Estimates for ideal, clean interfaces

With estimated r²SCAN+rVV10, we obtain for I4/mmm NbPd3(112) on R-3c InF3(01-12) (remark: this method failed a lab check: work of separation) an interface separation energy of 1.7 J/m^2. With estimated r²SCAN+rVV10, we obtain for NbSi2(10-10)/LaOF(100) (remark: this method failed a lab check: work of separation) an interface separation energy of 1.4 J/m^2. With estimated r²SCAN+rVV10, we obtain for Mo(110)/CdAs2(110) (remark: this method failed a lab check: work of separation) an interface separation energy of 2.7 J/m^2. With estimated r²SCAN+rVV10, we obtain for NiSi(011)/RbAlF4(100) (remark: this method failed a lab check: work of separation) an interface separation energy of 0.6 J/m^2. With estimated r²SCAN+rVV10, we obtain for MgB2(10-11)/Al(110) an interface separation energy of 1.9 J/m^2. With estimated r²SCAN+rVV10, we obtain for Sr3V2O8(01-12)/Cu3VS4(110) an interface separation energy of 1 J/m^2. Calculations on Pm-3m MgAu(100) on Fm-3m ZrO2(111) with estimated r²SCAN+rVV10 (remark: this method failed a lab check: work of separation) yield an interface separation energy of 1.4 J/m^2. Calculations on YSe(100)/CaCl2(010) with estimated r²SCAN+rVV10 (remark: this method failed a lab check: work of separation) yield an interface separation energy of 0.6 J/m^2. Calculations on BeTe(110)/CaZrO3(010) with estimated r²SCAN+rVV10 yield an interface separation energy of 1.2 J/m^2. With estimated r²SCAN+rVV10, we obtain for Mo2C(111)/NiF2(100) (remark: this method failed a lab check: work of separation) an interface separation energy of 1 J/m^2. With estimated r²SCAN+rVV10, we obtain for Pt2Si(101)/Mo3Ge(100) an interface separation energy of 3.7 J/m^2. Calculations on P6/mmm MgB2(10-10) on Fm-3m Cu(110) with estimated r²SCAN+rVV10 yield an interface separation energy of 3.9 J/m^2. With estimated r²SCAN+rVV10, we obtain for Ra(100)/Al(111) an interface separation energy of 1 J/m^2. Calculations on Pm-3m CoAl(100) on Pnma PdSi(011) with estimated r²SCAN+rVV10 yield an interface separation energy of 4.6 J/m^2. With estimated r²SCAN+rVV10, we obtain for P6/mmm LaZn5(10-10) on R-3m RbSmS2(0001) (remark: this method failed a lab check: work of separation) an interface separation energy of 0.4 J/m^2. With estimated r²SCAN+rVV10, we obtain for Fm-3m Ag(100) on P63/mmc C(0001) an interface separation energy of 0.5 J/m^2.